# A fitted model's guesses for real and hypothetical materials

[ML-r²SCAN+rVV10 shifted to the HSE06 gap] Rb2PdBr4Cl2 in I4/mmm: refractive index perpendicular to the c axis at 589 nm = 2.9
[ML-r²SCAN+rVV10 shifted to the HSE06 gap] Cs3K3CaCl8 in R-3m: refractive index perpendicular to the c axis at 589 nm = 1.6
[ML-r²SCAN+rVV10 shifted to the HSE06 gap] K2HgGeSe4 in I-4: refractive index perpendicular to the c axis at 589 nm = 2.7
[ML-r²SCAN+U shifted to the HSE06 gap] Rb4SmMnPbCl12 in P6_3/mmc: refractive index perpendicular to the c axis at 589 nm = 1.8
[ML-r²SCAN shifted to the HSE06 gap] CsAl3(W2O5)3(WO3)2 in P-62c: refractive index perpendicular to the c axis at 589 nm = 2.6
[ML-r²SCAN shifted to the HSE06 gap with spin–orbit coupling] RbAuC2 in P4/mmm: refractive index perpendicular to the c axis at 589 nm = 1.8
[ML-r²SCAN+rVV10 shifted to the HSE06 gap] Tl4CuNp3S8 in R-3m: refractive index perpendicular to the c axis at 589 nm = 3.2
[ML-r²SCAN+rVV10 shifted to the HSE06 gap] Tl3GdBr4 in I4/mmm: refractive index perpendicular to the c axis at 589 nm = 2.3